Estimates from a network trained on simulations for materials that may not exist.

ML-r²SCAN+rVV10 run on monolayer MoSe2 in contact with CoSi2(110) finished: work of separation without relaxation = 0.7 J/m^2